Estimates, from a fitted model

For each compound: ML-estimated volume per atom [Å³]; ML-estimated formation enthalpy [eV/atom]
LiU2B10O24: 11.7 -2.72
U2SeO2: 18.2 -2.92
Np3Br4: 30 -1.57
RbNaNpS3: 27 -1.70
LuUB3: 12.8 -0.69
UCu2Se2S: 21 -0.97
ThBPt: 17.6 -0.94
AcMn2Bi2Se4Br5: 29 -1.05
Ba2LaPaO6: 17.8 -3.59
UH8C4Br2O3: 12.9 -0.76
K3LiTh2O6: 16.9 -2.93
UMo11.7V1.3P9: 14.5 -0.63
BaNpAsH2O7: 13.6 -2.25
rhombohedral UBr2O2 (space group #166): 24 -2.39
KNpBa5O12F: 17.7 -2.58